Neural-network predictions for real and hypothetical materials:

Formula	Space group	Case	Method	Remark	(+/0) thermodynamic transition level above the valence band edge [eV]
RbC2N7O6	P-1	interstitial O	ML-r2SCAN with HSE06 band edges	further charges may be stable	0.97